Compound; Symmetry; Case; Functional; Remark; Acceptor ionization energy (0/-) [eV]
Ga1 Pt1 Se3; P-3m1; Se antisite on the Ga site; ML-r²SCAN with HSE06 band edges; further charges may be stable; 0.51
Bi1 Cu2 La1 O2 Se2; P4mm; Sn incorporated on the Bi sublattice; ML-HSE06 hybrid DFT; further charges may be stable; 0.14
Ge2 Mg1 O5; P-1; Al incorporated on the Ge sublattice; ML-r²SCAN with HSE06 band edges; further charges may be stable; 1.59
TlPO4; I41/amd; Hf on O's site; ML-HSE06 hybrid DFT; further charges may be stable; 2.76
CdSiAsP; I212121; Nb on Si's site; ML-DD-RSH-CAM; further charges may be stable; 1.43
N6 Zn1; P21/c; O incorporated on the N sublattice; ML-HSE06 hybrid DFT; further charges may be stable; 2.98
Ge1 Ir1 Se1; P21; N incorporated on the Se sublattice; ML-DD-RSH-CAM; further charges may be stable; 0.34
Ca1 Te1; F-43m; Li incorporated on the Ca sublattice; ML-DD-RSH-CAM; further charges may be stable; 1.32
Al1 Ge1 P1; P3m1; O incorporated on the P sublattice; ML-HSE06 hybrid DFT; further charges may be stable; 0.55
CaB2O4-I; -; vacant O site; ML-HSE06 hybrid DFT; further charges may be stable; 6.61
In2 O7 Ti2; C2/m; H interstitial; ML-HSE06 hybrid DFT; further charges may be stable; 4.53
Lu3Ga5O12; Ia-3d; Mg on Lu's site; ML-r²SCAN with HSE06 band edges; further charges may be stable; 1.26